Task: estimate the ML-r2SCAN with spin–orbit coupling result for U2AlCd2SeO11 [P-3m1].
Answer: linear-in-k valence-band spin-splitting parameter 0.000 eV Å

Task: estimate the ML-r²SCAN result for AlGaCu5Ni2Ir3 [P-6m2, no. 187].
Answer: σ_abs/V for a small spherical nanoparticle in water at λ = 700–1350 nm 4.3 μm²/μm³